{"compound": "In2CS", "space_group": "I-42d", "method": "ML-r2SCAN", "mean lattice thermal conductivity with one isotope of each element at 300 K by the Boltzmann equation in r2SCAN [W/(m K)]": 17.6}
{"compound": "tetragonal Mg₂ZrMn₃Ga₆O₁₈", "space_group": "I4/m", "system": "at 300 K", "method": "ML-r2SCAN+U", "isotopically pure lattice thermal conductivity [W/(m K)]": 8.3}